Values estimated by a neural network for possibly hypothetical materials.

formula & method & remark & elastic modulus (E) [GPa] \\
\hline
a-HfO₂-SiO₂-Nb₂O₅ (42.9 mol% SiO₂ and 13 mol% Nb₂O₅, balance HfO₂) & ML-r2SCAN+rVV10 & a learned potential made the glass & 85 \\
amorphous B80N12Si8 at 2.272 g/cm³ & ML-r2SCAN+rVV10 & a learned potential made the glass & 249 \\
amorphous Co70Ti13B12W5 & ML-r²SCAN & a learned potential made the glass; the modulus is about 15% above a fully relaxed glass's & 168 \\
amorphous Si62Ni38 oxynitride with 63% N & ML-r2SCAN+rVV10 & a learned potential made the glass & 155 \\
W₄₉Ni₃₉Ba₁₂ amorphous alloy & ML-r²SCAN & a learned potential made the glass; the modulus is about 15% above a fully relaxed glass's & 87 \\
a-Te₄₂La₃₃As₂₅ & ML-r2SCAN+rVV10 & a learned potential made the glass & 37.6 \\
a-Se₆₈Te₂₁Ga₁₁ & ML-r2SCAN+rVV10 & a learned potential made the glass & 17.5 \\
amorphous Hf75La12Si7Zr6 oxide & ML-r2SCAN+rVV10 & a learned potential made the glass & 131 \\
W₅₅Al₄₅ amorphous alloy & ML-r²SCAN & a learned potential made the glass; the modulus is about 15% above a fully relaxed glass's & 189 \\
a-Si₀.₅₄B₀.₂₉Sr₀.₁₇OxNy (N/(N+O) = 0.12) & ML-r2SCAN+rVV10 & a learned potential made the glass & 61 \\
amorphous Si47W34H13C6 at 1.993 g/cm³ & ML-r2SCAN+rVV10 & a learned potential made the glass & 138 \\
a-Te₈₃In₁₀Sb₄S₃ & ML-r2SCAN+rVV10 & a learned potential made the glass & 20.9 \\
amorphous Ge59Zn25Al16 oxide & ML-r2SCAN+rVV10 & a learned potential made the glass & 77 \\
amorphous Sb57As18Te25 & ML-r2SCAN+rVV10 & a learned potential made the glass & 28.0 \\
amorphous Ge30In5Se65 & ML-r2SCAN+rVV10 & a learned potential made the glass & 17.9 \\
a-Fe₅₄B₄₂Ta₄ & ML-r²SCAN & a learned potential made the glass; the modulus is about 15% above a fully relaxed glass's & 231 \\
a-Al₂O₃-P₂O₅ (39 mol% P₂O₅, balance Al₂O₃) & ML-r2SCAN+rVV10 & a learned potential made the glass & 88 \\
a-Ge₀.₇₃Hf₀.₁₇Si₀.₁O₂ & ML-r2SCAN+rVV10 & a learned potential made the glass & 57 \\
a-ZnO-HfO₂-In₂O₃-Al₂O₃ (24.2 mol% HfO₂, 8.2 mol% In₂O₃ and 1.6 mol% Al₂O₃, balance ZnO) & ML-r2SCAN+rVV10 & a learned potential made the glass & 106 \\
amorphous As36Zn35Sn29 oxide & ML-r2SCAN+rVV10 & a learned potential made the glass & 87 \\
amorphous Si92Ba5Zr3 oxide & ML-r2SCAN+rVV10 & a learned potential made the glass & 63 \\
Fe₆₈Co₁₉P₉Sr₄ amorphous alloy & ML-r²SCAN & a learned potential made the glass; the modulus is about 15% above a fully relaxed glass's & 125 \\
amorphous B43N40C17 at 3.137 g/cm³ & ML-r2SCAN+rVV10 & a learned potential made the glass & 558 \\
a-Ge₀.₃₅Si₀.₃₃Sn₀.₃₂O₂ & ML-r2SCAN+rVV10 & a learned potential made the glass & 66 \\